Machine-learning estimates, not calculations

| compound | space group | case | functional | remark | result |
|---|---|---|---|---|---|
| monoclinic ZrO2 | P21/c | vacant O site beside an O vacancy | ML-HSE06 | shallow levels aren't counted | ε(+1/0) − E_V 4.12 eV |
| wurtzite AlN | P63mc | Ca on the Al sublattice next to the Te_N substitutional defect | surrogate HSE06 | shallow levels aren't counted | transition level above valence band (0/-1) 5.51 eV |
| cubic GaAs | - | nearest-neighbor pair of W replacing a Ga atom and substitutional Na on the Ga sublattice | surrogate HSE06 | shallow levels aren't counted | thermodynamic charge transition level (+1/0) from the valence band 0.5 eV |
| α-Al2O3 | - | complex of one Zn atom in place of a host Al atom and an extra Co atom between lattice sites at nearest-neighbour separation | estimated HSE06 | shallow levels aren't counted | (0/-1) level measured from the valence band maximum 7.03 eV |
| monoclinic HfO2 | - | complex of Nb at a Hf site and an extra, interstitial Ni atom | ML-HSE06 | shallow levels aren't counted | transition level for +2/+1 relative to the VBM 2.88 eV |
| 4H-SiC | - | extra Cu atom between lattice sites directly beside P on the Si sublattice | ML-HSE06 | shallow levels aren't counted | ε(+1/0) above the valence band maximum 2.06 eV |
| β-Ga2O3 | - | single Ta atom replacing Ga paired with the O monovacancy at nearest-neighbour distance | surrogate HSE06 | shallow levels aren't counted | position of the +1/0 level above the VBM 3.66 eV |